Estimated by a model fitted to DFT

crystal & functional & remark & ideal work of separation [J/m²] \\
\hline
TiAl(101) on Si-ended La2SiO5(010) (X1 oxyorthosilicate structure) & estimated r2SCAN+rVV10 & this method failed a lab check: a work of adhesion's change between two substrates & 1.19 \\
Sc2C (0001) deposited on Bi2O2Te (112) & estimated r2SCAN+rVV10 & this method failed a lab check: work of separation & 4.05 \\
Zr (0001) deposited on SrMg2Sb2 (0001) & estimated r2SCAN+rVV10 & this method failed a lab check: work of separation & 1.66 \\
P63/mmc Zr2InN(0001) on Pm-3m TiIr3(100) & estimated r2SCAN+rVV10 & - & 6.31 \\
ZrW2 (111) deposited on HoRh (110) & estimated r2SCAN+rVV10 & - & 3.92 \\
Co2MnGa (110) deposited on MoGe2 (001) & estimated r2SCAN+rVV10 & - & 3.55 \\
PtTe (0001) deposited on NbO (110) & estimated r2SCAN+rVV10 & - & 1.02 \\
BaNbO3 (110) deposited on NbTe4 (100) & estimated r2SCAN+rVV10 & - & 0.95 \\
Hf-terminated SrHfO3 (010)–La (001) interface & estimated r2SCAN+rVV10 & this method failed a lab check: a work of adhesion's change between two substrates & 1.57 \\
K (110) deposited on TaRu (101) & estimated r2SCAN+rVV10 & - & 1.11 \\
B-terminated ReB2 (0001)–Ca (001) interface & estimated r2SCAN+rVV10 & this method has passed no lab check, and failed one on pairs that react & 2.72 \\
Y5Si3 (0001) deposited on Zr5Al3C (0001) & estimated r2SCAN+rVV10 & - & 3 \\
A15 W (100) deposited on Be (10-10) & estimated r2SCAN+rVV10 & - & 4.96 \\
Nb4O5 (100) deposited on ZrMo2O8 (001) & estimated r2SCAN+rVV10 & this method failed a lab check: work of separation & 2.89 \\
Fd-3m LaRh2(111) on Fm-3m NaCl(100) & estimated r2SCAN+rVV10 & this method failed a lab check: work of separation & 0.51 \\
AlNbO4 (110) deposited on InAs (110) & estimated r2SCAN+rVV10 & - & 0.56 \\
MgSiN2 (100)–Ga (010) interface & estimated r2SCAN+rVV10 & this method failed its lab check & 1.86 \\
BaMg2P2 (10-11) deposited on monoclinic HfO2 (10-1) & estimated r2SCAN+rVV10 & - & 1.21 \\
CaWO4 (112)–Ce (111) interface & estimated r2SCAN+rVV10 & this method failed a lab check: a work of adhesion's change between two substrates & 1.4 \\
K3P (10-10) deposited on WS2 (0001) & estimated r2SCAN+rVV10 & - & 0.44 \\
CoGa (110) deposited on YSi (010) & estimated r2SCAN+rVV10 & - & 2.35 \\
TaC (100) deposited on TaTe2 (20-1) & estimated r2SCAN+rVV10 & - & 0.99 \\
SrTiO3 (100) deposited on Ca2PI (10-14) & estimated r2SCAN+rVV10 & - & 0.96 \\
PdSi (111)–La (111) interface & estimated r2SCAN+rVV10 & this method has passed no lab check, and failed one on pairs that react & 2.99 \\